Machine-learning estimates for known or invented materials (not first-principles results)

## Ag2Mn2O7 in C2/m, monoclinic
ML-HSE06 results
predicted bandgap energy: 0.5 eV

## SeS in P-31c, trigonal, calculated at 300 K
ML-r2SCAN+rVV10 results
isotopically pure lattice thermal conductivity: 1.7 W/mK

## (001) NdPd2Si2 surface in I4/mmm, tetragonal
an ML model of the study of adsorption in HSE06 (starting from r2SCAN's structures) results
Ead of S using HSE06: -2.6 eV

## Ca3MoN4 in Pbca, orthorhombic
ML-r2SCAN results
directionally averaged lattice thermal conductivity κl at 300 K for a monoisotopic composition (Peierls–Boltzmann equation, r2SCAN): 4 W/mK

## Ta-terminated Ta2AlC(0001)/Cu(001) interface
ML-r2SCAN+rVV10 results
remark: this method failed a lab check
work of separation W_sep: 4.5 J/m^2

## La6Ti2O5S8 in P2_1/m, monoclinic
ML-r2SCAN results
predicted bandgap energy: 1.6 eV

## SrLa3Al4Au in I4/mmm, tetragonal
ML-r2SCAN results
shear modulus G: 30 GPa

## (01-12) SrPb(CO3)2 surface in R-3, rhombohedral, from the bulk band edges
ML-r2SCAN results
ionization energy: 6.8 eV